Estimates, from a fitted model

# ML-estimated bulk modulus [gigapascals]; ML-estimated isotropic shear modulus [GPa]
CaH2S2 (P-3m1) | 20.7 11.8
Ag4SiLu8 | 72 30.0
MnO7Sb2Zn | 167 72
BaP12Ru4 | 166 101
LaO12 | 21.7 10.4
IrMoP | 271 120
Ti0.97Sm0.03H1.5 (Fm-3m) | 126 55
Ba4KSb12 | 28.0 16.6